Output of a DFT surrogate for known or invented materials:

With ML-r2SCAN meta-GGA, we obtain for the (011) MgSSi3Te surface (space group P-1) a surface energy of 0.55 J/m².
Calculations on HoMn2Si12 (space group P2_1/c) with ML-r2SCAN meta-GGA (remark: 4f levels left out) yield a predicted band gap of 0.00 eV.